Estimated by a model fitted to DFT

Ru(0001) in contact with HfSi2(111) (C49 structure) by estimated r²SCAN+rVV10 (remark: this method has passed no lab check, and failed one on pairs that react) => work of separation 4.8 J m⁻²
C2/m Ni3Sn4(100) on P-3m1 La2O2Se(01-11) by estimated r²SCAN+rVV10 (remark: this method failed a lab check: work of separation) => work of separation 1.3 J m⁻²
I4/mcm CuAl2(110)/P6222 TaGe2(0001) interface by estimated r²SCAN+rVV10 => work of separation 2.8 J m⁻²
P63/mmc Nb2AlC(0001) on Pmmn RuB2(110) by estimated r²SCAN+rVV10 => work of separation 5.7 J m⁻²
C2221 BaNb2O6(021)/Fm-3m KH(100) interface by estimated r²SCAN+rVV10 => work of separation 0.5 J m⁻²
Pm-3m TbMg(110) on Fm-3m CoSi2(110) by estimated r²SCAN+rVV10 => work of separation 3.2 J m⁻²
Fd-3m Ti2C(100)/I4/mmm NbPd3(001) interface by estimated r²SCAN+rVV10 => work of separation 4 J m⁻²
R-3 CaSnO3(10-14)/P-43m Cu3NbSe4(110) interface by estimated r²SCAN+rVV10 => work of separation 1 J m⁻²
P63/mmc Ti2GaN(0001) on P42/n Zr3Si(100) by estimated r²SCAN+rVV10 => work of separation 3.6 J m⁻²
I4/m Ti5Te4(100) on Fm-3m Cs2GeF6(110) by estimated r²SCAN+rVV10 (remark: this method failed a lab check: work of separation) => work of separation 0.2 J m⁻²
P4/mmm CuAu(110) on P6/mmm YB2(10-11) by estimated r²SCAN+rVV10 => work of separation 2.8 J m⁻²
P42/mnm MoO2(100) on Pm-3m LaMg(110) by estimated r²SCAN+rVV10 => work of separation 2.7 J m⁻²
P213 PdGa(110)/I4/mmm TiAl3(001) interface by estimated r²SCAN+rVV10 => work of separation 3.3 J m⁻²
Pm-3m ScPt3(100)/Fm-3m ZrC(100) interface by estimated r²SCAN+rVV10 => work of separation 3 J m⁻²
I4/m Ba2CaWO6(101)/C2/m NiPS3(001) interface by estimated r²SCAN+rVV10 => work of separation 0.6 J m⁻²
Fd-3m PrPt2(100)/Im-3m Fe(100) interface by estimated r²SCAN+rVV10 => work of separation 3.5 J m⁻²
P6/mmm NdGa2(0001)/P-6m2 TaN(10-11) interface by estimated r²SCAN+rVV10 => work of separation 3.2 J m⁻²
Fm-3m LaTe(100)/P-4m2 CdZnTe2(100) [zincblende (110)] interface by estimated r²SCAN+rVV10 (remark: this method failed a lab check: work of separation) => work of separation 0.8 J m⁻²
P6222 NbGe2(10-11)/Pmc21 ScAlN2(010) [wurtzite (10-10)] interface by estimated r²SCAN+rVV10 (remark: this method failed a lab check: work of separation) => work of separation 1.9 J m⁻²
P6222 NbSi2(0001)/P3121 AlPO4(0001) interface by estimated r²SCAN+rVV10 (remark: this method failed a lab check: work of separation) => work of separation 1.7 J m⁻²
Fm-3m Ir(111)/I4/mmm Ba2ZrO4(110) interface by estimated r²SCAN+rVV10 (remark: this method failed a lab check: work of separation) => work of separation 1.6 J m⁻²
I41md TaP(001)/Im-3m W(111) interface by estimated r²SCAN+rVV10 => work of separation 5.1 J m⁻²
Pm-3m YZn(110)/Im-3m Cr(100) interface by estimated r²SCAN+rVV10 => work of separation 2.6 J m⁻²
Pm-3m PbTiO3(110)/R-3m KYS2(10-14) interface by estimated r²SCAN+rVV10 => work of separation 1.1 J m⁻²